Surrogate-model predictions

{"formula": "wurtzite GaN", "case": "one Fe atom in place of a host Ga atom and Ba substituting for Ga side by side", "xc": "estimated HSE06", "remark": "shallow levels aren't counted", "transition level for +1/0 relative to the VBM [eV]": 0.53}
{"formula": "4H-SiC", "case": "B on Si's site next to Pd on Si's site", "xc": "surrogate HSE06", "binding energy (positive if they attract) (between neutral defects) [eV]": 0.68}
{"formula": "cubic Sc2O3", "sg": "Ia-3", "case": "nearest-neighbour pair of substitutional Al on the Sc site and one Te atom in place of a host O atom", "xc": "ML-predicted HSE06", "neutral binding energy [eV]": 1.26}
{"formula": "zinc-blende GaP", "case": "substitutional tellurium on the phosphorus sublattice beside rhenium in place of one gallium atom", "xc": "ML-predicted HSE06", "remark": "shallow levels aren't counted", "energy of the +1/0 transition above the valence band top [eV]": 1.45}
{"formula": "cubic In2O3", "case": "single W atom replacing In and Hf substituting for In side by side", "xc": "ML-HSE06", "binding energy (positive if they attract) (Hf_In(+1) + W_In(+3) → Hf_In–W_In(+4)) [eV]": -0.91}
{"formula": "zinc-blende CdTe", "case": "Re on the Cd sublattice as a nearest neighbour of substitutional Be on the Cd site", "xc": "estimated HSE06", "binding energy at E_F = the valence band's top [eV]": 0.05}
{"formula": "MoS2", "sg": "P63/mmc", "case": "migration of interstitial H, bulk 2H, charge -1", "xc": "ML-r2SCAN", "migration barrier [eV]": 0.64}
{"formula": "HfZrO4", "sg": "Pc", "case": "Ti substituting for Zr beside Sc at a Hf site, an ordered alloy", "xc": "ML-estimated HSE06", "remark": "shallow levels aren't counted", "distance of the 0/-1 level below the conduction band [eV]": 4.82}
{"formula": "cubic diamond (C)", "case": "complex formed by substitutional Sn and substitutional vanadium", "xc": "estimated DFT-HSE06", "Eb (positive = bound) for neutral defects [eV]": -0.23}
{"formula": "rutile SnO2", "case": "nearest-neighbor pair of silicon at a tin site and gallium substituting for oxygen", "xc": "ML-HSE06", "remark": "shallow levels aren't counted", "ε(+1/0) − E_V [eV]": 2.48}
{"formula": "silicon", "case": "nearest-neighbor pair of a Cr_i interstitial and interstitial carbon", "xc": "ML-estimated HSE06", "remark": "shallow levels aren't counted", "ε(+1/0) − E_V [eV]": 0.25}
{"formula": "theta-Al2O3", "case": "sodium replacing an aluminum atom next to tellurium substituting for oxygen", "xc": "estimated HSE06", "association energy for Na_Al(0) + Te_O(+2) → Na_Al–Te_O(+2) [eV]": 4.49}
{"formula": "beta-Si3N4", "sg": "P63/m", "case": "P on Si's site next to Sr on Si's site", "xc": "ML-HSE06", "binding energy of the neutral pair [eV]": 4.54}
{"formula": "anatase TiO2", "case": "K_Ti-N_i pair", "xc": "surrogate HSE06", "remark": "shallow levels aren't counted", "energy of the -1/-2 transition below the conduction band bottom [eV]": 1.16}
{"formula": "BN", "sg": "F-43m", "case": "lutetium substituting for boron next to a cobalt atom at an interstitial site", "xc": "ML-estimated HSE06", "remark": "shallow levels aren't counted", "transition level above valence band (0/-1) [eV]": 5.01}
{"formula": "zinc-blende GaSb", "case": "C occupying one Sb site next to a vacancy left by a missing Ga atom", "xc": "estimated HSE06", "remark": "shallow levels aren't counted", "-1/-2 ionization level above the VBM [eV]": 0.14}
{"formula": "zinc-blende InP", "case": "Ta on the In sublattice paired with one Ag atom in place of a host In atom at nearest-neighbour distance", "xc": "ML-HSE06", "binding energy (positive if they attract) (Ag_In(-2) + Ta_In(+2) → Ag_In–Ta_In(0)) [eV]": 1.16}
{"formula": "hafnon, HfSiO4", "case": "vacancy of Si next to interstitial C", "xc": "ML-HSE06", "remark": "shallow levels aren't counted", "location of ε(+4/+3) above the valence band edge [eV]": 0.53}
{"formula": "rutile GeO2", "case": "substitutional Sb on the Ge sublattice beside Cl replacing an O atom", "xc": "estimated HSE06", "binding energy with pair and constituents neutral [eV]": -0.54}
{"formula": "zinc blende ZnTe", "case": "diffusion of interstitial vanadium, +2 charge state", "xc": "ML-predicted HSE06", "migration barrier [eV]": 1.34}
{"formula": "ZrN", "sg": "Fm-3m", "case": "vacancy-mediated In_N (V_N partner), rock-salt", "xc": "ML-estimated r2SCAN", "rate-limiting migration barrier [eV]": 4.14}
{"formula": "monoclinic ZrO2", "case": "substitutional In on the Zr site adjacent to the Si-on-Zr substitution", "xc": "ML-estimated HSE06", "remark": "shallow levels aren't counted", "position of the +2/+1 level above the VBM [eV]": 0.3}
{"formula": "HfO2", "sg": "Pca21", "case": "P_Hf-V_Hf complex", "xc": "surrogate HSE06", "binding energy with pair and constituents neutral [eV]": 3.96}
{"formula": "wurtzite ZnO", "case": "complex of titanium substituting for zinc and a hydrogen interstitial", "xc": "ML-HSE06", "binding energy when E_F lies at the valence band's top [eV]": -0.92}